AgMg2GaTe4 (I-42m) | ML-r2SCAN+rVV10 | vibrational free energy at 298 K: -46 meV/atom